At the ML-r²SCAN with HSE06 band edges level, VSn2 on AlGaN2(10-10) (remark: this method failed a lab check) shows an n-type SBH of 1.68 eV.

According to ML-r²SCAN with HSE06 band edges, a GdSi$_{2}$/6H-SiC(0001) Schottky contact (remark: this method failed a lab check; 4f levels left out) has an n-type SBH of 0.81 eV.